Task: estimate the ML-r2SCAN+rVV10 with HSE06 band edges result for Cmcm BaPd(010) on F-43m GaP(110) (remark: this method failed a lab check).
Answer: φBn 1.13 eV

Task: estimate the ML-r2SCAN+rVV10 with HSE06 band edges result for Pm-3m YbHg(110) on Pnma MoO3(100) (remark: this method failed a lab check).
Answer: φBn 0.22 eV

Q: What does ML-r2SCAN+rVV10 with HSE06 band edges give for TaAs2(20-1) on top of Pr2O2S(0001), fit 2 (remark: this method failed a lab check; 4f levels left out)?
A: The φBn is 1.54 eV.

Task: estimate the ML-r2SCAN+rVV10 with HSE06 band edges result for TiAl(110) on top of CaZn2P2(0001) (remark: this method failed a lab check).
Answer: φBn 0.77 eV